formula	space group	case	theory	remark	result
ordered Mg₀.₅Cd₀.₅Te₀.₂S₀.₈(012) surface	P2₁/m	-	ML-r2SCAN meta-GGA	-	ionization energy 5.50 eV
Ca₃In₃Pd₂(2-1-12) surface	P-31m	-	ML-RPBE	-	surface energy 0.57 J/m2
amorphous Ga₂₅.₁Sr₁₆.₅La₁.₇O₅₆.₇	-	-	an ML model of a learned potential	-	density 4.35 g/cm³
Si₃Sr₃Y₂	R-3m	-	ML-r2SCAN meta-GGA	-	energy of formation -0.49 eV/atom
Be6Hg2TeSe7	I-42m	-	ML-r2SCAN meta-GGA	-	electronic permittivity by r2SCAN 6.83
CuLa₂Rh₃	R-3m	-	ML-r2SCAN meta-GGA	-	bulk modulus 129 GPa
ZnO(10-10) with a WRh₃ overlayer	-	-	ML-r2SCAN with HSE06 band edges	this method failed a lab check	electron barrier 0.14 eV
ordered LiGa₀.₅Al₀.₅O₂	P2/m	at 300 K	ML-r2SCAN meta-GGA	-	isotopically pure lattice thermal conductivity 12.9 W/(m K)
amorphous Zn82Ga18 oxide	-	-	ML-r2SCAN+rVV10	a learned potential made the glass	Young's modulus 90 GPa
Nb₂Si₆W(111) surface	C222	-	ML-r2SCAN meta-GGA	-	surface energy 2.01 J/m2
Ca₃O₆Te	P2₁/c	Cl substituting for O	ML-r2SCAN with HSE06 band edges	further charges may be stable	transition level above valence band (+1/0) 3.98 eV
AlLiO₁₂SnTa₂W	P-42₁m	-	ML-HSE06 hybrid DFT	-	predicted band gap 3.98 eV